# ML estimates for known or invented materials

ML-r2SCAN meta-GGA run on Cu₁₂SnMo₈Pd₃ (space group P3m1) finished: Drude plasma frequency = 3.4 eV
ML-r2SCAN meta-GGA run on ordered CuTe₁.₅S₀.₅ (space group Pm) finished: Drude plasma frequency = 4.3 eV
ML-r2SCAN meta-GGA run on Ca₉AlPd₂Au₃ (space group Cm) finished: Drude plasma frequency = 2.3 eV
ML-r2SCAN, from the Fermi surface run on Ti₂VCuN (space group P4/mmm) finished: average plasma frequency = 2.6 eV
ML-r2SCAN meta-GGA run on Al₃Ag₃SiP₂ (space group P6̄2m) finished: Drude plasma frequency = 3.5 eV
ML-r2SCAN meta-GGA run on Sc6Co2As6Ir9 (space group Amm2) finished: Drude plasma frequency = 2.2 eV
ML-r2SCAN meta-GGA run on ordered W₂Ge₀.₅Si₂.₅ (space group Pmma) finished: Drude plasma frequency = 3.3 eV
ML-r2SCAN+rVV10 run on Cu₇Sb₈As₁₄P₆ (space group Pmmn) finished: Drude plasma frequency = 2.2 eV
ML-r2SCAN meta-GGA run on LaRu₂Be₆ (space group Cmmm) finished: Drude plasma frequency = 4.4 eV
ML-r2SCAN meta-GGA run on Y₃Pd₂Ga₉ (space group Immm) finished: Drude plasma frequency = 3.4 eV
ML-r2SCAN meta-GGA run on Mg₅Ni₂Pd (space group I4/mcm) finished: Drude plasma frequency = 4.6 eV
ML-r2SCAN meta-GGA run on ScTi₂Y₂ (space group C2/m) finished: Drude plasma frequency = 1.6 eV
ML-r2SCAN meta-GGA run on Co₃RhIrPt (space group R3) finished: Drude plasma frequency = 4.2 eV
ML-r2SCAN meta-GGA run on Nb₁₅Al₄Ga₆Fe₅ (space group P4/mmm) finished: Drude plasma frequency = 2.2 eV
ML-r2SCAN meta-GGA run on Ca₅Si₃ (space group I4/mcm) finished: Drude plasma frequency = 1.2 eV
ML-r2SCAN meta-GGA run on Sc₁₂MnC₇ (space group R3̄) finished: Drude plasma frequency = 1.3 eV
ML-r2SCAN meta-GGA run on Hf5Zr10P2N3 (space group Pmm2) finished: Drude plasma frequency = 2.4 eV
ML-r2SCAN meta-GGA run on Sc₈C₅F₃ (space group Immm) finished: Drude plasma frequency = 2.8 eV
ML-r2SCAN meta-GGA run on MoAl₃ (space group Immm) finished: Drude plasma frequency = 2.6 eV
ML-r2SCAN meta-GGA run on Ti₂Al₆Ni₇Rh₅ (space group C2/m) finished: Drude plasma frequency = 2.8 eV
ML-r2SCAN meta-GGA run on Ba2CuZn6Al (space group R-3m) finished: Drude plasma frequency = 3.1 eV
ML-r2SCAN meta-GGA run on V₄ZnInC₂ (space group Pmmn) finished: Drude plasma frequency = 2.4 eV
ML-r2SCAN, from the Fermi surface run on CsAu2Ga2 (space group I4/mmm) finished: average plasma frequency = 5.0 eV
ML-r2SCAN meta-GGA run on ScZr₃Fe₈ (space group R3m) finished: Drude plasma frequency = 3.3 eV